Estimated by a model fitted to DFT

formula & system & method & result \\
\hline
α-quartz SiO2 & single Ca atom replacing Si adjacent to the Hf-on-Si substitution & ML-estimated HSE06 & fixed-charge binding energy for Ca_Si(-2) + Hf_Si(0) → Ca_Si–Hf_Si(-2) 0 eV \\
wurtzite ZnO & single N atom replacing O and Ta substituting for Zn side by side & ML-HSE06 & binding energy for N_O(-1) + Ta_Zn(+3) → N_O–Ta_Zn(+2) 2.22 eV \\